Estimated by a model fitted to DFT

Crystal; Space group; System; Functional; Result
α-quartz SiO2; -; As_Si-Li_i pair; ML-predicted HSE06; fixed-charge binding energy (q = +1) 0.31 eV
α-Ge; -; interstitial C beside a vacant Ge site; estimated HSE06; binding energy with pair and constituents neutral 2.72 eV
zinc-blende GaP; -; complex of Be substituting for Ga and a vacant Ga site at nearest-neighbour separation; estimated HSE06; binding energy with the Fermi level at mid-gap -0.44 eV
zinc-blende GaAs; -; one Ag atom in place of a host Ga atom immediately neighbouring S on the As sublattice; ML-HSE06; binding energy (positive if they attract) (Ag_Ga(-1) + S_As(+1) → Ag_Ga–S_As(0)) 0.78 eV
rhombohedral LaAlO3; R-3c; P on La's site next to interstitial C; ML-HSE06; reaction energy gain for P_La(0) + C_i(-1) → P_La–C_i(-1) 3.03 eV
ZrSiO4; I41/amd; single Zn atom replacing Zr next to interstitial F; estimated HSE06; reaction energy gain for Zn_Zr(-2) + F_i(0) → Zn_Zr–F_i(-2) 0.58 eV
litharge-type SnO; -; molybdenum on the tin site next to a chromium atom at an interstitial site; ML-estimated HSE06; binding energy (attraction positive) for Mo_Sn(0) + Cr_i(0) → Mo_Sn–Cr_i(0) 0.6 eV
bulk 2H-WS2; -; complex of the V_S defect and Al at a site normally held by W at nearest-neighbour separation; ML-estimated HSE06; energy gain upon Al_W(-1) + v_S(0) → Al_W–v_S(-1) 0.42 eV
zinc-blende CdTe; F-43m; niobium in place of one cadmium atom next to strontium at a cadmium site; ML-estimated HSE06; stabilization energy of the pair in Nb_Cd(0) + Sr_Cd(0) → Nb_Cd–Sr_Cd(0) 0.05 eV
wurtzite ZnO; P63mc; O on Zn's site next to a vacancy of Zn; estimated HSE06; binding energy (positive if they attract) (O_Zn(+2) + v_Zn(0) → O_Zn–v_Zn(+2)) 1.37 eV
4H-SiC; P63mc; P on C's site next to vanadium (V, which isn't a vacancy) on C's site; surrogate HSE; binding energy E_b (energy cost of separating the pair) for neutral pair from neutral constituents 0.94 eV
cubic In2O3; -; P-on-O substitution paired with the Sc-on-In substitution at nearest-neighbour distance; ML-estimated HSE06; binding energy when E_F lies at mid-gap 0.43 eV
2H-MoS2; -; complex of a Cr interstitial and a Li interstitial; estimated HSE06; pair binding energy (Cr_i(0) + Li_i(+1) → Cr_i–Li_i(+1)) 0.21 eV
monoclinic HfO2; P21/c; complex of an extra Hf atom between lattice sites and I substituting for O at nearest-neighbour separation; ML-HSE06; pair binding energy (I_O(0) + Hf_i(0) → I_O–Hf_i(0)) 1.07 eV
hafnon (HfSiO4); -; Re_Si substitutional defect paired with a single F interstitial at nearest-neighbour distance; ML-predicted HSE06; complex binding energy, Re_Si(0) + F_i(-1) → Re_Si–F_i(-1) 0.59 eV
cuprite Cu2O; -; vacant O site beside Ta replacing a Cu atom; ML-HSE06; binding energy of the pair in charge state +2 0.1 eV
beta-Ga2O3; -; F atom at an interstitial site beside substitutional As on the Ga sublattice; ML-estimated HSE06; energy lowering upon pairing, As_Ga(0) + F_i(-1) → As_Ga–F_i(-1) 0.31 eV
HfZrO4; Pc; O on Zr's site next to a vacancy of Zr, an ordered alloy; estimated HSE06; defect-pair binding energy for O_Zr(+1) + v_Zr(0) → O_Zr–v_Zr(+1) 1.06 eV
zinc-blende InP; -; Ga on In's site next to Sn on In's site; ML-predicted HSE06; binding energy of the complex formed via Ga_In(0) + Sn_In(+1) → Ga_In–Sn_In(+1) 0 eV
bulk hexagonal BN; -; nearest-neighbour pair of the F-on-N substitution and the Be-on-B substitution; ML-HSE06; binding energy (attraction positive) for Be_B(-1) + F_N(+1) → Be_B–F_N(0) 2.51 eV
α-Al2O3; R-3c; first-neighbour pair formed by Be occupying one Al site and an extra O atom between lattice sites; ML-estimated HSE06; binding energy (attraction positive) for Be_Al(0) + O_i(+1) → Be_Al–O_i(+1) 1.53 eV
zinc-blende AlAs; -; I_As-Na_i pair; ML-HSE06; energy lowering upon pairing, I_As(0) + Na_i(+1) + 2 e⁻ → I_As–Na_i(-1) 0.27 eV
Si; -; complex formed by vanadium in an interstitial position and vanadium in an interstitial position; ML-predicted HSE06; binding energy of the complex for EF at the CBM (positive means attraction) 1.5 eV
B1 MgO; -; nearest-neighbor pair of a manganese interstitial and lithium on the magnesium site; ML-predicted HSE06; neutral-state association energy 5.16 eV
diamond; -; Sn on C's site next to Te on C's site; surrogate HSE06; binding energy (positive if they attract) (Sn_C(0) + Te_C(+1) → Sn_C–Te_C(+1)) -1.61 eV
wurtzite AlN; P63mc; Te_N substitution paired with an extra, interstitial nitrogen atom; estimated HSE06; binding energy for Te_N(+1) + N_i(-3) → Te_N–N_i(-2) 2.48 eV
hexagonal La2O3; P-3m1; nearest-neighbor pair of phosphorus in place of one lanthanum atom and niobium in place of one lanthanum atom; ML-HSE06; complex binding energy for total charge 0 0.78 eV
anatase TiO2; -; Fe on Ti's site next to interstitial K; surrogate HSE06; energy gain upon Fe_Ti(-2) + K_i(+1) → Fe_Ti–K_i(-1) 0.47 eV
wurtzite GaN; -; empty N lattice site and Si at a site normally held by Ga side by side; ML-HSE06; binding energy in the neutral charge state 0.3 eV
InGaZnO4; P2/m; As_O-Ge_In pair, an ordered alloy; surrogate HSE06; binding energy (attraction positive) for As_O(+2) + Ge_In(+1) → As_O–Ge_In(+3) -0.04 eV
β-Si3N4; -; Sn at a site normally held by Si next to interstitial H; ML-predicted HSE06; binding energy (Fermi level at mid-gap) 0.14 eV
monoclinic ZrO2; P21/c; Cl on O's site next to Sn on Zr's site; surrogate HSE06; binding energy (positive if they attract) (Fermi level at the host's own trapped hole's level) 0.14 eV